ML estimates for known or invented materials:

Formula, Method, Remark, Electron barrier from the first layer into the second [eV]
Hg0.4375Mg0.5625S/Al0.375Ga0.625As on GaP(001), ML-HSE06 + spin-orbit coupling, this method failed a lab check, 0.79
MgSe0.9375Te0.0625/In0.0625Al0.9375As0.5625Sb0.4375 on InP(001), ML-HSE06 + spin-orbit coupling, this method failed a lab check, 0.10
"GaAs0.625Sb0.375/AlSb heterojunction, pseudomorphic on InAs(001)", ML-HSE06 + spin-orbit coupling, this method failed a lab check, 0.95
"Zn0.6875Cd0.3125S/GaP heterojunction, pseudomorphic on AlP(110)", ML-HSE06 + spin-orbit coupling, this method failed a lab check, 0.38
"In0.25Al0.75As0.4375P0.5625/GaAs0.9375P0.0625 heterojunction, pseudomorphic on GaAs(001)", ML-HSE06 + spin-orbit coupling, this method failed a lab check, -0.04
"In0.1875Al0.8125P/Al0.625Ga0.375As0.9375P0.0625 heterojunction, pseudomorphic on GaAs(001)", ML-HSE06 + spin-orbit coupling, this method failed a lab check, 0.43
"In0.6875Al0.0625Ga0.25As/Zn0.125Mg0.875S0.3125Se0.6875 heterojunction, pseudomorphic on InP(001)", ML-HSE06 + spin-orbit coupling, this method failed a lab check, 1.01
"AlP/In0.6875Al0.25Ga0.0625As heterojunction, pseudomorphic on InP(110)", ML-HSE06 + spin-orbit coupling, this method failed a lab check, -0.07
"In0.3125Ga0.6875As0.75Sb0.25/Hg0.5625Zn0.4375Se heterojunction, pseudomorphic on InP(001)", ML-HSE06 + spin-orbit coupling, this method failed a lab check, -0.49
"In0.8125Ga0.1875As/In0.75Al0.25P heterojunction, pseudomorphic on AlAs0.25Sb0.75(001)", ML-HSE06 + spin-orbit coupling, this method failed a lab check, 0.76
In0.875Ga0.125As/Al0.625Ga0.375As0.6875Sb0.3125 on In0.475Al0.525As(110), ML-HSE06 + spin-orbit coupling, this method failed a lab check, 0.97
"InAs0.4375P0.5625/Al0.25Ga0.75As0.0625Sb0.9375 heterojunction, pseudomorphic on InAs(001)", ML-HSE06 + spin-orbit coupling, this method failed a lab check, 0.79
"Si0.5625Ge0.4375/AlP heterojunction, pseudomorphic on GaAs(001)", ML-HSE06 + spin-orbit coupling, this method failed a lab check, -0.14
Al0.9375Ga0.0625As0.3125P0.6875/AlAs on AlAs(001), ML-HSE06 + spin-orbit coupling, this method failed a lab check, 0.30
"In0.25Al0.75As/Al0.75Ga0.25As0.9375Sb0.0625 heterojunction, pseudomorphic on Si0.75Ge0.25(001)", ML-HSE06 + spin-orbit coupling, this method failed a lab check, 0.05
"Ge/In0.125Al0.875P heterojunction, pseudomorphic on GaAs(110)", ML-HSE06 + spin-orbit coupling, this method failed a lab check, -0.13